- PdLaKSe3 (C2), 300 K: ML-r2SCAN lattice contribution to the thermal conductivity 1.0 W m-1 K-1
- Cu3Cr (Pm-3m): ML-r2SCAN lowest-energy plasmon 11 eV
- Cr9Al8Si10 (I4mm): ML-PBEsol ρ_calc 5.0 g/cm³
- MnTl2K2Cl6 (C2/m): ML-r²SCAN+U predicted smallest direct gap 3.8 eV